1. Mg<sub>12</sub>Zn<sub>3</sub>SbPTe<sub>15</sub> (R3m, No. 160): ML-HSEsol predicted E<sub>gap</sub> 1.51 eV
2. zinc palladium rhodium oxide (ZnPdRh<sub>2</sub>O<sub>6</sub>) (Cmmm, No. 65): ML-HSE06 predicted E<sub>gap</sub> 0.00 eV
3. WBO4 (P21/c): ML-HSE06 predicted E<sub>gap</sub> 1.29 eV
4. rubidium protactinium selenide (Rb<sub>5</sub>PaSe<sub>5</sub>) (C2/m, No. 12): ML-HSE06 predicted E<sub>gap</sub> 2.45 eV
5. SnMnGe<sub>2</sub>O<sub>6</sub> (C2/c, No. 15): ML-HSE06 predicted E<sub>gap</sub> 2.73 eV
6. La-Au-Bi compound La<sub>2</sub>AuBi (P4/mmm, No. 123): ML-HSE06 predicted E<sub>gap</sub> 0.00 eV
7. lead silver manganese chloride (PbAg<sub>2</sub>MnCl<sub>6</sub>) (R-3, No. 148): ML-HSE06 predicted E<sub>gap</sub> 4.05 eV
8. C<sub>4</sub>H<sub>8</sub>N<sub>2</sub>OS (P2<sub>1</sub>/c, No. 14): ML-HSE06 predicted E<sub>gap</sub> 4.62 eV
9. ordered CdTe<sub>0.5</sub>Se<sub>0.5</sub> (I-42d, No. 122): ML-G0W0 with spin-orbit coupling predicted E<sub>gap</sub> 1.50 eV
10. BaSr<sub>7</sub>Li<sub>4</sub>Mo<sub>11</sub>O<sub>32</sub> (P2<sub>1</sub>/m, No. 11): ML-HSE06 predicted E<sub>gap</sub> 0.92 eV
11. AgAt (silver astatide) (F-43m, No. 216): ML-HSE06 predicted E<sub>gap</sub> 1.32 eV
12. K<sub>4</sub>La<sub>4</sub>Ta<sub>7</sub>BiO<sub>28</sub> (Cm, No. 8): ML-G0W0 with spin-orbit coupling predicted E<sub>gap</sub> 3.39 eV
13. radium titanium sulfide (Ra<sub>2</sub>TiS<sub>4</sub>) (P2<sub>1</sub>/c, No. 14): ML-HSE06 predicted E<sub>gap</sub> 3.30 eV
14. lanthanum palladium telluride (LaPd<sub>3</sub>Te<sub>4</sub>) (Pm-3n, No. 223): ML-HSE06 predicted E<sub>gap</sub> 0.00 eV
15. WO<sub>2</sub>Cl<sub>2</sub> (tungsten dichloride dioxide) (Cc, No. 9): ML-GW (G₀W₀@HSE06) predicted E<sub>gap</sub> 4.08 eV
16. potassium gold thorium oxide (KAuTh<sub>2</sub>O<sub>6</sub>) (P2<sub>1</sub>/m, No. 11): ML-HSE06 predicted E<sub>gap</sub> 3.12 eV